Output of a DFT surrogate for materials that may not exist.

When the In_Sc + Sc_In antisite pair in hexagonal Sc3In (P6_3/mmc, #194) (charge: 0) is calculated with ML-r²SCAN, the energy required to interchange two atoms on nearby lattice sites is 1.5 eV.